Estimates from a network trained on simulations for possibly hypothetical materials.

| Formula | Space group | Case | Method | Remark | (0/1-) charge transition level above the VBM [eV] |
|---|---|---|---|---|---|
| Cd3Se2S | Cc | Cd vacancy | ML-HSE | further charges may be stable | 0.78 |
| La2SnO5 | C2/c | O vacancy | ML-DD-RSH-CAM | further charges may be stable | 5.43 |
| InAlAs2 | P-4m2 | Be on Al's site | ML-HSE | further charges may be stable | 0.02 |
| Ag1 Li1 Sc2 Se4 | P2/m, no. 10 | missing Sc atom | ML-r²SCAN with HSE06 band edges | further charges may be stable | 0.03 |
| F1 O5 Se1 Sr1 V1 | Pbca, no. 61 | Cl substituting for O | ML-HSE | further charges may be stable | 3.62 |
| Mn2ZrS6 | P-3m1 | Sm on Mn's site | ML-r²SCAN with HSE06 band edges | further charges may be stable; 4f levels left out | 0.11 |
| Cd2 Se4 Sn1 | Pnma, no. 62 | Sn on the Se site | ML-DD-RSH-CAM | further charges may be stable | 1.75 |
| ordered Ga0.5Al0.5Sb | R3m, no. 160 | Ag substituting for Al | ML-r²SCAN+rVV10 with HSE06 band edges | further charges may be stable | 0.03 |
| bismuth orthoniobate | P-1, no. 2 | H in an interstitial position | ML-DD-RSH-CAM | further charges may be stable | 4.04 |
| BaSn2O3 | C2/c | In on Sn's site | ML-HSE | further charges may be stable | 0.58 |
| boron arsenate | P3_121, no. 152 | N substituting for O | ML-HSE | further charges may be stable | 3.28 |
| Ba2 F6 Zn1 | I4/mmm, no. 139 | O substituting for F | ML-r²SCAN with HSE06 band edges | further charges may be stable | 2.52 |
| zinc(II) sulfide | P6_3mc, no. 186 | N substituting for S | ML-r²SCAN with HSE06 band edges | further charges may be stable | 0.42 |
| β-calcium tetraborate | - | N substituting for O | ML-HSE | further charges may be stable | 2.32 |
| Ba1 Te7 Tl4 | P4/mbm, no. 127 | La substituting for Te | ML-HSE | further charges may be stable | 0.46 |
| HfZr3O8 | I-42m | Nb on Zr's site | ML-r²SCAN with HSE06 band edges | further charges may be stable | 4.43 |